Surrogate-model predictions

Calculations on the Te–C complex (Te_C–C_i) in 4H-silicon carbide with ML-predicted HSE06 (remark: shallow levels aren't counted) yield a transition level ε(4+/3+) measured from the VBM of 0.02 eV.

With ML-HSE06, we obtain for the Ga–Li complex (Ga_Sn–Li_Sn) in cassiterite (tin dioxide) (remark: shallow levels aren't counted) a transition level ε(0/-) measured from the VBM of 1.21 eV.

With surrogate HSE06, we obtain for the P–Ni complex (P_Mg–Ni_i) in MgO (magnesium oxide) (remark: shallow levels aren't counted) a transition level ε(4+/3+) measured from the VBM of 2.05 eV.

Calculations on the Al–Be complex (Al_Ga–Be_i) in GaP (gallium phosphide) with ML-predicted HSE06 (remark: shallow levels aren't counted) yield a transition level ε(2+/0) measured from the VBM of 1.21 eV.

Calculations on the Be–Cr complex (Be_Hf–Cr_i) in monoclinic hafnium oxide in No. 14 with ML-predicted HSE06 (remark: shallow levels aren't counted) yield a transition level ε(3+/2+) measured from the VBM of 0.29 eV.

With ML-HSE06, we obtain for Ag on Ti's site next to Y on Ti's site in anatase TiO2 in I41/amd (remark: shallow levels aren't counted) a transition level ε(-/2-) measured from the VBM of 1.34 eV.

With estimated HSE06, we obtain for the Ba–vacancy complex (Ba_Ge–v_Ge) in rutile germanium dioxide (remark: shallow levels aren't counted) a transition level ε(2-/3-) measured from the VBM of 2.45 eV.

With ML-HSE06, we obtain for the Br–Cl complex (Br_O–Cl_i) in monoclinic gallium oxide (remark: shallow levels aren't counted) a transition level ε(+/0) measured from the VBM of 3.04 eV.